Surrogate-model predictions

At the ML-estimated r2SCAN+rVV10 level, NiSb₂(101) deposited on hexagonal Co(0001) shows a work of separation of 2.23 J/m².
At the ML-estimated r2SCAN+rVV10 level, ZnSnSb₂(101) deposited on CoF₂(100) shows a work of separation of 0.56 J/m².
According to ML-estimated r2SCAN+rVV10, Fm-3m Rb2SnCl6(111) on R-3m RbDyO2(0001) has a work of separation of 0.31 J/m².
According to ML-estimated r2SCAN+rVV10, LaMg(100) deposited on ZrB₂(11-20) has a work of separation of 2.77 J/m².
According to ML-estimated r2SCAN+rVV10, Be(10-11) deposited on cubic C(111) (remark: this method failed a lab check: work of separation) has a work of separation of 4.98 J/m².
At the ML-estimated r2SCAN+rVV10 level, Rh₂P(111) deposited on fcc Co(110) shows a work of separation of 3.82 J/m².
At the ML-estimated r2SCAN+rVV10 level, Pnma GdScO3(110) on R-3c Ga2O3(01-12) shows a work of separation of 2.2 J/m².
At the ML-estimated r2SCAN+rVV10 level, a Sb(0001)/Si-terminated Mo₃Si(110) stack (remark: this method has passed no lab check, and failed one on pairs that react) shows a work of separation of 1.14 J/m².
At the ML-estimated r2SCAN+rVV10 level, MoP(0001) deposited on Hf(10-11) shows a work of separation of 5.26 J/m².
At the ML-estimated r2SCAN+rVV10 level, P-31m Ta2N(0001) on P6322 Ni3N(0001) shows a work of separation of 6.15 J/m².
According to ML-estimated r2SCAN+rVV10, VTc(110) deposited on δ-NbN(100) has a work of separation of 3.56 J/m².
According to ML-estimated r2SCAN+rVV10, Zr₂InN(0001) deposited on YPd₃(100) has a work of separation of 4.7 J/m².